Estimates for ideal, clean interfaces

tetragonal MnF$_{2}$(100) with a face-centered cubic Al(111) overlayer; ML-predicted r2SCAN+rVV10 (remark: this method failed a lab check: work of separation); work of separation: 0.85 J/m²
Pm-3m HoTl(110) on R-3m CsICl2(10-11); ML-predicted r2SCAN+rVV10 (remark: this method failed a lab check: work of separation); work of separation: 2.11 J/m²
hexagonal Ru(10$\bar{1}$1) with a hexagonal Cr$_{2}$AlC(0001) overlayer; ML-predicted r2SCAN+rVV10; work of separation: 6.39 J/m²
orthorhombic ScAlN$_{2}$(010) [wurtzite (10-10)] with a tetragonal Rb$_{2}$CaH$_{4}$(001) overlayer; ML-predicted r2SCAN+rVV10; work of separation: 0.7 J/m²
face-centered cubic Au(111) with a monoclinic TaAs$_{2}$(20$\bar{1}$) overlayer; ML-predicted r2SCAN+rVV10; work of separation: 1.83 J/m²
Im-3m Nb(111) on P3121 IrGe4(0001); ML-predicted r2SCAN+rVV10; work of separation: 4.2 J/m²
hexagonal YGa$_{2}$(11$\bar{2}$0) with a 3C-Ag(100) overlayer; ML-predicted r2SCAN+rVV10; work of separation: 2.06 J/m²
rhombohedral perovskite LaCuO$_{3}$(10$\bar{1}$4) with a cubic LaSn$_{3}$(110) overlayer; ML-predicted r2SCAN+rVV10; work of separation: 2.89 J/m²